Estimated by a model fitted to DFT

surrogate r2SCAN+rVV10 predicts that the Au(001)/rhombohedral oxyfluoride-structured YOF(0001) interface (remark: this method failed a lab check: a work of adhesion's change between two substrates) has an ideal work of separation of 0.47 J/m^2.

surrogate r2SCAN+rVV10 gives Pm-3m TiIr3(110) on P63/mmc Hf(10-11) an ideal work of separation of 6.21 J/m^2.

surrogate r2SCAN+rVV10 gives a film of YAg(100) (Pm-3m) on Ti5Te4(110) (I4/m) an ideal work of separation of 1.76 J/m^2.

surrogate r2SCAN+rVV10 predicts that the In(101)/FeB-structured ZrSi(111) interface (remark: this method has passed no lab check, and failed one on pairs that react) has an ideal work of separation of 1.64 J/m^2.

surrogate r2SCAN+rVV10 gives P6/mmm YSi2(10-10) on P6/mmm YB2(10-10) an ideal work of separation of 3.38 J/m^2.

surrogate r2SCAN+rVV10 predicts that a film of BiO2(100) (C2/c) on AlNbO4(20-1) (C2/m) has an ideal work of separation of 0.65 J/m^2.

surrogate r2SCAN+rVV10 gives a film of Au(111) (Fm-3m) on Pd4Se(100) (P-421c) an ideal work of separation of 2.96 J/m^2.

surrogate r2SCAN+rVV10 gives a film of ScSi(010) (Cmcm) on MoB2(10-14) (R-3m) an ideal work of separation of 2.51 J/m^2.

surrogate r2SCAN+rVV10 gives a film of MnAs(10-10) (P63/mmc) on CaS(100) (Fm-3m) (remark: this method failed a lab check: work of separation) an ideal work of separation of 0.46 J/m^2.

surrogate r2SCAN+rVV10 predicts that a film of HfB2(10-11) (P6/mmm) on SrZnO2(100) (Pnma) (remark: this method failed a lab check: work of separation) has an ideal work of separation of 1.46 J/m^2.

surrogate r2SCAN+rVV10 gives the CoAl(110)/anti-CdI2-structured Nb2C(01−12) interface (remark: this method has passed no lab check, and failed one on pairs that react) an ideal work of separation of 3.33 J/m^2.

surrogate r2SCAN+rVV10 gives F-43m CdTe(110) on P-3m1 HfS2(0001) an ideal work of separation of 0.2 J/m^2.

surrogate r2SCAN+rVV10 predicts that a film of ZnTiO3(10-14) (R-3) on LiTa3O8(110) (C2/c) has an ideal work of separation of 1.08 J/m^2.

surrogate r2SCAN+rVV10 predicts that a film of ZrW2(111) (Fd-3m) on Co2MnSi(111) (Fm-3m) has an ideal work of separation of 5.15 J/m^2.

surrogate r2SCAN+rVV10 gives a film of CuS(0001) (P63/mmc) on Na3As(10-10) (P63/mmc) (remark: this method failed a lab check: work of separation) an ideal work of separation of 0.86 J/m^2.

surrogate r2SCAN+rVV10 predicts that Im-3m Cr(110) on P4mm BaTiO3(100) (remark: this method failed a lab check: work of separation) has an ideal work of separation of 2.45 J/m^2.